{"formula": "tetragonal YSi2(101) deposited on SrPo(100)", "xc": "ML-r²SCAN+rVV10", "remark": "this method failed a lab check", "separation work [J/m²]": 0.68}
{"formula": "RbLuSe2(10-14) deposited on GdNbO4(010)", "xc": "ML-r²SCAN+rVV10", "remark": "this method failed a lab check", "separation work [J/m²]": 0.68}
{"formula": "fcc Pd", "case": "rhodium dissolved at low concentration", "xc": "ML-DFT (r2SCAN)", "solution energy referenced to the solute's elemental chemical potential [eV]": 0.22}
{"formula": "LiZnN(110) on top of GeSb2Te4(0001)", "xc": "ML-r²SCAN+rVV10 with HSE06 band edges", "VBO (LiZnN relative to GeSb2Te4) [eV]": -0.15}
{"formula": "iron in molybdenum at 600 K", "xc": "ML-DFT (r2SCAN)", "ΔG_seg (bulk → GB) [eV]": -0.63}
{"formula": "RhP2", "sg": "P21/c", "case": "As on P's site", "xc": "ML-r²SCAN with HSE06 band edges", "remark": "further charges may be stable", "transition level ε(+1/0) measured from the VBM [eV]": 0.05}
{"formula": "CaxPb1−xSnO3 (x = 0.5)/LaAlxY1−xO3 (x = 0.75) heterojunction on a (001) SrTiO3 substrate", "xc": "an ML model of a dielectric-dependent hybrid + SOC", "remark": "this method failed a lab check", "CBO (LaAl0.75Y0.25O3 relative to Ca0.5Pb0.5SnO3) [eV]": 2.00}
{"formula": "In0.375Ga0.625As0.4375Sb0.5625/Al0.6875Ga0.3125As0.3125Sb0.6875 heterojunction on a (110) AlP0.3125Sb0.6875 substrate", "xc": "ML-HSE06 + SOC", "remark": "this method failed a lab check", "CBO (Al0.6875Ga0.3125As0.3125Sb0.6875 relative to In0.375Ga0.625As0.4375Sb0.5625) [eV]": 0.61}
{"formula": "SiSe3(10-2) surface", "sg": "P21", "xc": "ML-r²SCAN+rVV10", "ionization energy [eV]": 5.75}
{"formula": "Ge9S13", "sg": "P-1", "case": "sulfur vacancy, in the growth limit that most favours this defect", "xc": "ML-r²SCAN+rVV10 with HSE06 band edges", "remark": "further charges may be stable", "formation energy with the Fermi level at midgap [eV]": 0.95}
{"formula": "NiSb2(010) deposited on SrMg2Bi2(10-11)", "xc": "ML-r²SCAN+rVV10", "remark": "this method failed a lab check", "separation work [J/m²]": 0.62}
{"formula": "monolayer α-In2Se3 (octahedral In down) on In(101)", "xc": "ML-r²SCAN+rVV10", "ideal work of separation (unrelaxed) [J/m²]": 0.54}